Machine-learning estimates (not calculations).

With ML-PBEsol, we obtain for Sc4MgHfOs4 (#83) a shear modulus of 68 GPa. Calculations on NbPd2Al3 (#123) with ML-r2SCAN yield a shear modulus of 69 GPa. With ML-RPBE, we obtain for the (10-11) surface of TiB3Te2Se3 (P63/mmc) an adsorption energy of H by RPBE of -0.23 eV. Calculations on La8Co2In3 (#31) with ML-r2SCAN yield a plasma frequency of 1.51 eV. Calculations on melt-quenched amorphous (PbO)0.6(SnO2)0.2(WO3)0.2 with ML-r2SCAN+rVV10 (remark: a learned potential made the glass) yield a density of 7.65 g/cm³. With ML-r2SCAN+rVV10, we obtain for C2H4Br2Pt (#2) a mean electron mass of 1.47 m_e. With ML-r2SCAN+rVV10, we obtain for amorphous Nb41B34Ni25 oxide (remark: a learned potential made the glass) a density of 3.91 g/cm³. Calculations on SnGePt4O12 (#2) with ML-HSE06 yield a predicted band gap of 2.45 eV. With ML-r2SCAN+rVV10, we obtain for LiCuCdGeS4 (#7) (300 K) an isotopically pure lattice thermal conductivity of 4.1 W/(m K). Calculations on Ti7Si10Ge3W6 (I212121) with ML-r2SCAN yield a plasma frequency of 2.67 eV. Calculations on LaNd3Si3O12 (#14) with ML-r2SCAN yield a mean lattice thermal conductivity with one isotope of each element at 300 K by the Boltzmann equation in r2SCAN of 1.84 W/(m K). With an ML model of the study of a defect (r2SCAN, against HSE06's band edges), we obtain for Li at an interstitial site in AlHf2TaO8 (#3) (remark: further charges may be stable) a defect's formation energy in mid-gap, under the growth that favours it of -0.51 eV. With ML-r2SCAN, we obtain for Sc5Rh6Mg (#71) an energy of formation of -1.00 eV/atom. Calculations on Ca3NbGa6Ag8Ru4 (#47) with ML-r2SCAN yield a shear modulus of 43.1 GPa. With ML-HSE06, we obtain for CsGaAs2Se5 (#1) a predicted band gap of 2.29 eV. Calculations on SrMn2As2 (#139) with ML-r2SCAN and PBEsol+U yield an electronic permittivity of 13.2. With ML-r2SCAN+rVV10 with HSE06 band edges, we obtain for Nb at the Zr position in CuCrZrS4 (#10) (growth conditions most conducive to defect formation) (remark: further charges may be stable) a formation energy with Fermi level in mid gap of 0.64 eV. Calculations on the Sn15GeO32(111) surface (#73) with ML-r2SCAN yield an ionization energy of 7.40 eV. With ML-r2SCAN, we obtain for amorphous Ga oxynitride with 5% N (remark: a learned potential made the glass) a predicted gap with tail states of 2.88 eV. Calculations on melt-quenched amorphous Si0.9Y0.07Ta0.03O1.344N0.424 with ML-r2SCAN (remark: a learned potential made the glass) yield a formation energy of -2.43 eV/atom. With ML-r2SCAN+rVV10, we obtain for amorphous Si52Fe33Y15 oxynitride with 18% N (remark: a learned potential made the glass) a formation energy of -2.53 eV/atom. With ML-r2SCAN+rVV10, we obtain for Cs4TeAsPb2F4 (#156) a shear modulus of 9.7 GPa. With ML-HSE06, we obtain for Al at the In position in Cu3In2GaSe6 (#5) (remark: further charges may be stable) a transition level above valence band (+1/0) of 0.01 eV. With ML-r2SCAN+rVV10, we obtain for BaTeSe (#38) a predicted band gap of 0.00 eV. With ML-r2SCAN+rVV10, we obtain for MnMo (#221) an energy of formation of 0.15 eV/atom. With ML-r2SCAN+rVV10, we obtain for an orthorhombic Cr3C2 (100)/hexagonal NbN (10-10) junction (remark: this method failed a lab check) a work of separation of 3.73 J/m². With ML-r2SCAN, we obtain for Sn2SiTe6 (#1) an electronic permittivity by r2SCAN of 10.7. Calculations on Ca4Ta3NbV4O24 (#12) with ML-r2SCAN yield a mean electron mass of 1.26 m_e. With ML-r2SCAN with HSE06 band edges, we obtain for Ca vacancy in C14H12CaN2O10 (P-1) (in the growth that favours it most) (remark: further charges may be stable) a formation energy with Fermi level in mid gap of 3.09 eV. Calculations on monolayer ZrNCl on HfSiS with ML-r2SCAN+rVV10 with HSE06 band edges (remark: this method failed a lab check) yield an electron barrier of 0.30 eV. Calculations on YMg2As2 (P-3m1) with ML-r2SCAN yield a shear modulus of 43.5 GPa. With an ML model of the study of adsorption in HSE06 (starting from r2SCAN's structures), we obtain for the (100) surface of Ni2Ga3Ge (Fd-3m) an adsorption energy of O by HSE06 of 0.57 eV.